Estimates, from a fitted model

Columns: ML-estimated energy gap [electronvolts]; ML-estimated mean atomic volume [Å³ per atom]; ML-estimated melting temperature T_m [K]; ML-estimated Debye temperature [kelvin]; ML-estimated thermal conductivity [W/(m K)]
Fe1.96Mn0.04Mo3O8 | 1.07, 11.15, 1558, 440, 4.84
Ga0.1Al0.9Sb | 1.53, 28.9, 1177, 290, 18.4
ScCuS1.8Mg0.2 | 1.81, 17.85, 1576, 370, 2.08
As0.05Cr0.95VO4 | 2.62, 11.67, 1669, 540, 6.4
Ba2BSbO6 | 3.96, 14.28, 1864, 350, 2.85
Cu2InAgWO6 | 2.11, 12.89, 1255, 280, 1.17
Li8SiSe6 | 3.26, 19.50, 1179, 290, 1.74
Bi2Br0.15Cl7.85Hg3S2 | 3.21, 26.5, 669, 140, 0.389
RbTa3Te1.99Sn0.01O12 | 3.93, 15.14, 1473, 310, 1.74
K4Mg0.1Zn0.9P2 | 1.58, 34.3, 987, 220, 1.47
KPd2Pb3Cl11 | 2.12, 26.5, 682, 150, 0.61
CaCs3Bi2ICl10 | 2.91, 34.1, 865, 150, 0.288
CrAsSe4 | 0.74, 22.9, 913, 200, 2.11
Ba3Sn1.57Bi1.43S8 | 1.73, 27.1, 1352, 230, 0.63
Pr0.3Dy1.7SO2 | 4.20, 16.87, 2344, 380, 5.2
SrGd2TiO6 | 3.87, 13.34, 2408, 430, 1.87